Estimated by a model fitted to DFT

compound, theory, remark, result
Pt₃Ge(101) (I4/mcm) with a TaO₂(110) (P4₂/mnm) overlayer, estimated r2SCAN+rVV10, -, separation work 1.7 J m-2
Pnma ZrGe(001) on I4/mmm Ca4Bi2O(001), estimated r2SCAN+rVV10, this method failed a lab check: work of separation, separation work 1 J m-2
GeTe(110) (Fm3̄m) with a ZnAl₂S₄(110) (Fd3̄m) overlayer, estimated r2SCAN+rVV10, -, separation work 0.5 J m-2
CrN(100) (Fm3̄m) with a BiOF(001) (P4/nmm) overlayer, estimated r2SCAN+rVV10, -, separation work 1 J m-2
CdBr₂(0001) (P6₃mc) [4H polytype] with a PbClF(001) (P4/nmm) overlayer, estimated r2SCAN+rVV10, -, separation work 0.2 J m-2
W₂B(211) (I4/mcm) with a TiSi₂(010) (Fddd) overlayer, estimated r2SCAN+rVV10, -, separation work 4.3 J m-2
Pd₃Sn(111) (Pm3̄m) with a Zr₃Al₃C₅(0001) (P6₃/mmc) overlayer, estimated r2SCAN+rVV10, -, separation work 3.2 J m-2
Im-3m Ta(111) on Pm-3m ZrRu(110), estimated r2SCAN+rVV10, -, separation work 3.9 J m-2
HfSiO₄(101) (I4₁/amd) with a NiSi₂(111) (Fm3̄m) overlayer, estimated r2SCAN+rVV10, this method failed a lab check: work of separation, separation work 1 J m-2
Ti₆O(0001) (P3̄1c) with a BaMoO₃(111) (Pm3̄m) overlayer, estimated r2SCAN+rVV10, -, separation work 3 J m-2
P63/mmc Be(0001) on C2/m Pt3Si(10-1), estimated r2SCAN+rVV10, -, separation work 3.4 J m-2
Pa-3 RuS2(100) on P-421m BaTe3(001), estimated r2SCAN+rVV10, -, separation work 1 J m-2
I4/mcm Ir3Si(101) on Cmce CoGe2(110), estimated r2SCAN+rVV10, -, separation work 3.9 J m-2
Tl₂O(0001) (R3̄m) with a Ti₃SiC₂(0001) (P6₃/mmc) overlayer, estimated r2SCAN+rVV10, this method failed a lab check: work of separation, separation work 1.7 J m-2
BaAgP(101̄2) (P6₃/mmc) with a NiB(110) (Cmcm) overlayer, estimated r2SCAN+rVV10, this method failed a lab check: work of separation, separation work 1.9 J m-2
CaS(100) (Fm3̄m) with an IrP₃(100) (Im3̄) overlayer, estimated r2SCAN+rVV10, -, separation work 0.5 J m-2
Hf(0001) on C(0001) (graphite structure), estimated r2SCAN+rVV10, this method failed its lab check, ideal work of separation (W_sep) 1.1 J m-2
Fm-3m CaF2(111) on Fm-3m NaF(100), estimated r2SCAN+rVV10, -, separation work 0.4 J m-2
C(110) (Fd3̄m) with an AuZn(110) (Pm3̄m) overlayer, estimated r2SCAN+rVV10, this method failed a lab check: work of separation, separation work 2.1 J m-2
P4/mbm YB4(100) on F-43m GaAs(111)B, estimated r2SCAN+rVV10, this method failed a lab check: work of separation, separation work 2.4 J m-2
LaAlO₃(101̄1) (R3̄c) with a La₄Ti₃O₁₂(011̄2) (R3̄) overlayer, estimated r2SCAN+rVV10, -, separation work 2.1 J m-2
R32 Ni3S2(10-11) on Pnma SrHfO3(010), estimated r2SCAN+rVV10, this method failed a lab check: work of separation, separation work 1.4 J m-2
Cu₁₅Si₄(100) (I4̄3d) with a NbTe₄(100) (P4/mcc) overlayer, estimated r2SCAN+rVV10, -, separation work 1.2 J m-2
RuAl(100) (Pm3̄m) with a SrSn(111) (Cmcm) overlayer, estimated r2SCAN+rVV10, -, separation work 3.2 J m-2
BiGaO₃(001) (Pcca) with a CsCl(100) (Pm3̄m) overlayer, estimated r2SCAN+rVV10, -, separation work 0.5 J m-2
Be(0001) on HfSi(210) (FeB structure), estimated r2SCAN+rVV10, "this method has passed no lab check, and failed one on pairs that react", ideal work of separation (W_sep) 2.8 J m-2
Al(111)/polar orthorhombic hafnia-type ZrO₂(110) interface, estimated r2SCAN+rVV10, this method failed a lab check: a work of adhesion's change between two substrates, ideal work of separation (W_sep) 1.4 J m-2
IrO₂(110) (P4₂/mnm) with a ScNi₂(110) (Fd3̄m) overlayer, estimated r2SCAN+rVV10, -, separation work 4.4 J m-2
C2/m Hf2Te(001) on Fm-3m Cs2TeBr6(100), estimated r2SCAN+rVV10, this method failed a lab check: work of separation, separation work 0.4 J m-2
Ti₂AlC(0001) (P6₃/mmc) with a NbRh₃(110) (Pm3̄m) overlayer, estimated r2SCAN+rVV10, -, separation work 5.4 J m-2
P63/mmc Pr(0001) on Fddd Ag2SO4(001), estimated r2SCAN+rVV10, this method failed a lab check: work of separation, separation work 2.5 J m-2
Pb₂ZrTiO₆(110) (I4mm) [perovskite (100)] with a SrMg(110) (Pm3̄m) overlayer, estimated r2SCAN+rVV10, this method failed a lab check: work of separation, separation work 1.5 J m-2